Approximate values: calculated results with some random noise added.

The short answer is that the approximate r²SCAN impurity transfer energy from bulk GaAs to bulk Al0.25Ga0.75As for bismuth substituted for arsenic at the interface of Al0.25Ga0.75As grown on GaAs(001) (1.56×10¹⁴ per cm²) is 0.20 eV.
Entry for silicon occupying the germanium site at the interface of GaAs grown on (001)-oriented germanium (1.55×10¹⁴ per cm²): approximate r²SCAN band offset shift (GaAs − Ge) = -0.03 eV.
If approximate HSE is used for a B dopant on a Mg site complexed with a B dopant on a Mg site in MgO, the resulting (0/2+) charge transition level above the VBM is about 3.35 eV.
For reference, the approximate r2SCAN with hybrid band edges ΔEc (Zr0.9Ti0.1O1.22N0.52 relative to GaN) for the a-Zr0.9Ti0.1O1.22N0.52/GaN interface (remark: a learned potential made the glass; this method failed a lab check: barrier for electrons) is about 0.8 eV.
For a substitutional C impurity complexed with a substitutional Bi impurity in Ge, the energy of the lowest-lying structure found with net charge +1 and pair distance 4.01 Å, referenced to the closest pair at the approximate r²SCAN level of theory is about 0.0 eV.
Here the energy barrier for three-dimensional migration for In migration by the interstitial mechanism in Ge (Fd-3m, diamond-cubic, charge +1) is given by approximate HSE as about 1.28 eV.
